Machine-learning estimates, not calculations

| Crystal | Space group | System | Theory | Remark | Result |
|---|---|---|---|---|---|
| diamond-cubic silicon | - | Al diffusing interstitially, -1 charge state | ML-estimated HSE06 hybrid DFT | - | migration barrier 1.08 eV |
| cubic zinc sulfide | - | complex formed by a Zr atom occupying a Zn lattice site and a Ta atom occupying a Zn lattice site | ML-predicted HSE06 hybrid DFT | - | association energy (isolated defects minus complex) for Ta$_{\mathrm{Zn}}$ (q = +1) + Zr$_{\mathrm{Zn}}$ (q = 0) → (Ta$_{\mathrm{Zn}}$-Zr$_{\mathrm{Zn}}$) (q = +1) 0.35 eV |
| monoclinic zirconia | No. 14 | complex formed by a Zr self-interstitial and a S atom occupying an O lattice site | ML-predicted HSE06 hybrid DFT | - | association energy (isolated defects minus complex) for S$_{\mathrm{O}}$ (q = +4) + Zr$_{\mathrm{i}}$ (q = +4) → (S$_{\mathrm{O}}$-Zr$_{\mathrm{i}}$) (q = +8) -2.18 eV |
| HfSiO4 | I41/amd | Fe on Hf's site next to Mg on Si's site | estimated HSE06 hybrid DFT | - | association energy (isolated defects minus complex) for Fe$_{\mathrm{Hf}}$ (q = 0) + Mg$_{\mathrm{Si}}$ (q = -1) → (Fe$_{\mathrm{Hf}}$-Mg$_{\mathrm{Si}}$) (q = -1) 1.07 eV |
| β-gallium oxide | - | complex formed by a Si atom occupying a Ga lattice site and a P atom occupying a Ga lattice site | surrogate HSE06 hybrid DFT | shallow levels aren't counted | (+3/+1) defect level above the top of the valence band 3.35 eV |
| BN | F-43m | Sr on B's site next to a vacancy of B | ML-estimated HSE06 hybrid DFT | - | association energy (isolated defects minus complex) for Sr$_{\mathrm{B}}$ (q = -1) + v$_{\mathrm{B}}$ (q = 0) → (Sr$_{\mathrm{B}}$-v$_{\mathrm{B}}$) (q = -1) 3.09 eV |
| hexagonal La2O3 | P-3m1 | W on La's site next to interstitial O | surrogate HSE06 hybrid DFT | shallow levels aren't counted | (+3/+1) defect level above the top of the valence band 1.57 eV |
| Si2N2O | Cmc21 | Al on Si's site next to interstitial Co | estimated HSE06 hybrid DFT | - | association energy (isolated defects minus complex) for Al$_{\mathrm{Si}}$ (q = -1) + Co$_{\mathrm{i}}$ (q = 0) → (Al$_{\mathrm{Si}}$-Co$_{\mathrm{i}}$) (q = -1) 0.28 eV |
| zincblende gallium arsenide | No. 216 | complex formed by an In atom occupying a Ga lattice site and a Cl atom occupying an As lattice site | surrogate HSE06 hybrid DFT | - | association energy (isolated defects minus complex) for Cl$_{\mathrm{As}}$ (q = +2) + In$_{\mathrm{Ga}}$ (q = 0) → (Cl$_{\mathrm{As}}$-In$_{\mathrm{Ga}}$) (q = +2) 0.2 eV |
| 3C-silicon carbide | No. 216 | complex formed by the Li interstitial and a Fe atom occupying a Si lattice site | ML-estimated HSE06 hybrid DFT | - | association energy (isolated defects minus complex) for neutral defects 0.31 eV |
| zinc-blende ZnSe | F-43m | C on Zn's site next to N on Se's site | ML-predicted HSE06 hybrid DFT | - | association energy (isolated defects minus complex) for neutral defects 2.27 eV |
| zincblende SiGe | - | complex formed by a Ge self-interstitial and an In atom occupying a Ge lattice site, chemically ordered alloy | ML-HSE06 hybrid DFT | shallow levels aren't counted | (+1/-1) defect level above the top of the valence band 0.89 eV |
| rutile tin dioxide | - | Mo diffusing interstitially, +1 charge state | surrogate r2SCAN meta-GGA | - | migration barrier 0.96 eV |
| zincblende aluminum arsenide | No. 216 | complex formed by a Si atom occupying an Al lattice site and a Cl atom occupying an As lattice site | estimated HSE06 hybrid DFT | - | association energy (isolated defects minus complex) for Fermi energy at the valence band edge -0.94 eV |
| InGaZnO4 | P2/m | Re on Ga's site next to Se on O's site, an ordered alloy | estimated HSE06 hybrid DFT | - | association energy (isolated defects minus complex) for Re$_{\mathrm{Ga}}$ (q = +4) + Se$_{\mathrm{O}}$ (q = +2) → (Re$_{\mathrm{Ga}}$-Se$_{\mathrm{O}}$) (q = +6) -1.66 eV |
| HZO | No. 7 | complex formed by an O self-interstitial and a Fe atom occupying a Zr lattice site, chemically ordered alloy | surrogate HSE06 hybrid DFT | - | association energy (isolated defects minus complex) for Fermi energy at mid-gap 0.04 eV |